Output of a DFT surrogate for materials that may not exist:

compound & space group & system & method & remark & result \\
\hline
HgBiSb & Cm & - & ML-DFT-PBEsol & - & E_f 0.04 eV per atom \\
ZrMn5P3 & No. 11 & - & ML-DFT (r2SCAN) & - & shear modulus 87 GPa \\
ordered Mg0.2Zn0.8O & No. 4 & C atom occupying an O lattice site & an ML model of the study of a defect (r2SCAN, against HSE06's band edges) & further charges may be stable & defect formation energy E_f (E_F at midgap, most favorable chemical potentials) 4.37 eV \\
amorphous Ni30Co49B21 & - & - & ML-DFT (r2SCAN) & a learned potential made the glass & mass density (ρ) 8.38 g/cm3 \\